Approximate values: calculated results with some random noise added.

For C in place of Ge or Si at the interface of Si0.5Ge0.5 on Si(111) (1.95×10¹⁴ per cm²) (remark: the alloy is an ordered stand-in), we find the approximate DFT-HSE06 interface segregation energy E$_{seg}$ with respect to bulk Si to be about -0.07 eV.
For Te(10$\bar{1}$0) on top of Ba$_{2}$BiSbO$_{6}$(11$\bar{2}$0), the approximate r2SCAN+rVV10 with HSE06 band edges valence band offset of Te with respect to Ba$_{2}$BiSbO$_{6}$ is 1.59 eV.
The short answer is that the approximate PBE0 E$_{bind}$ (isolated defects minus complex) for $\mathrm{Lu_{Hf}}$′ + $\mathrm{Sc_{Hf}}$′ -> ($\mathrm{Lu_{Hf}}$-$\mathrm{Sc_{Hf}}$)′′ for $\mathrm{Lu_{Hf}}$-$\mathrm{Sc_{Hf}}$ in monoclinic HfO$_{2}$ is about -0.1 eV.
Question: For $\mathrm{Al_{Si}}$-$\mathrm{Si_{Hf}}$ in zircon-type HfSiO$_{4}$ (remark: Al_Si–Si_Hf can rearrange into a lower defect), what is the E$_{bind}$ (isolated defects minus complex) for neutral pair from neutral constituents in approximate DFT-HSE06? Answer: 1.17 eV.
The E$_{seg}$ per defect that approximate DFT-r2SCAN assigns to a Σ3 (111) twin boundary in molybdenum with oxygen replacing the host atom at one spacious site per 2 boundary unit cells is -2.70 eV.
